Surrogate-model predictions

ML-r²SCAN+rVV10 predicts that MgI2(0001) [P-3m1]/AlSb(111)A [F-43m] has a work of separation of 0.24 J/m². ML-r²SCAN+rVV10 gives TiC(100) [Fm-3m]/TaRu(111) [P4/mmm] a work of separation of 3.49 J/m². ML-r²SCAN+rVV10 gives CsH(110) [Fm-3m]/CaO2(001) [I4/mmm] a work of separation of 0.48 J/m². ML-r²SCAN+rVV10 gives a Pb(111) coating on Al-terminated V2AlC(0001) (211 MAX type) (remark: this method has passed no lab check, and failed one on pairs that react) a work of separation of 1.39 J/m². ML-r²SCAN+rVV10 predicts that Pca21 ZrO2(100) on R-3 MgPdF6(01-12) has a work of separation of 1.24 J/m². ML-r²SCAN+rVV10 gives BaAl2O4(0001) [P6_322]/NiTiO3(0001) [R-3] a work of separation of 3.5 J/m². ML-r²SCAN+rVV10 gives HfB12(100) [Fm-3m]/ZrSiSe(001) [P4/nmm] a work of separation of 0.97 J/m². ML-r²SCAN+rVV10 gives Fm-3m Co2MnSi(111) on R-3m PdCoO2(01-12) a work of separation of 2.98 J/m². ML-r²SCAN+rVV10 predicts that W(110) [Im-3m]/CuAl(11-2) [C2/m] has a work of separation of 4.25 J/m². ML-r²SCAN+rVV10 gives a CuAu(101) coating on B-terminated TiB2(0001) (aluminium diboride type) (remark: this method has passed no lab check, and failed one on pairs that react) a work of separation of 3.31 J/m². ML-r²SCAN+rVV10 gives MoO2(010) [P2_1/c]/Zr2N2S(0001) [P6_3/mmc] (remark: this method failed a lab check: work of separation) a work of separation of 1.14 J/m². ML-r²SCAN+rVV10 gives Pm-3m ScRh3(100) on P63/mmc Zr2InN(0001) a work of separation of 5.88 J/m². ML-r²SCAN+rVV10 gives LaNi2(111) [Fd-3m]/Li3As(0001) [P6_3/mmc] (remark: this method failed a lab check: work of separation) a work of separation of 1.41 J/m². ML-r²SCAN+rVV10 gives P6/mmm VB2(10-12) on Cmcm HfGe2(010) a work of separation of 3.43 J/m². ML-r²SCAN+rVV10 predicts that P-3m1 Ba3MgNb2O9(11-20) on Pm-3m CsCl(110) has a work of separation of 0.78 J/m². ML-r²SCAN+rVV10 predicts that I4/mmm La2BiO2(101) on Pmn21 Cu2MgSiS4(010) (remark: this method failed a lab check: work of separation) has a work of separation of 0.71 J/m². ML-r²SCAN+rVV10 predicts that Pm-3m TbHg(100) on P63/mmc Co(0001) has a work of separation of 3.51 J/m². ML-r²SCAN+rVV10 predicts that a Fe(110) coating on YVO4(110) (zircon type) (remark: this method failed a lab check: a work of adhesion's change between two substrates) has a work of separation of 1.47 J/m². ML-r²SCAN+rVV10 gives HfO2(10-1) [P2_1/c]/BAs(100) [F-43m] a work of separation of 1.38 J/m². ML-r²SCAN+rVV10 gives HfGe2(010) [Cmcm]/LuIr2(111) [Fd-3m] a work of separation of 3.92 J/m². ML-r²SCAN+rVV10 gives Sn(100) on VSi-ended V3Si(001) (A15 structure) (remark: this method has passed no lab check, and failed one on pairs that react) a work of separation of 2.41 J/m². ML-r²SCAN+rVV10 predicts that CrSi2(10-10) [P6_222]/Ba2ZrO4(001) [I4/mmm] has a work of separation of 1.86 J/m². ML-r²SCAN+rVV10 gives Ag(111) [Fm-3m]/Y2C(10-14) [R-3m] a work of separation of 1.83 J/m². ML-r²SCAN+rVV10 predicts that a RuAl(110) coating on TaN(110) (rock salt structure) (remark: this method has passed no lab check, and failed one on pairs that react) has a work of separation of 4.24 J/m².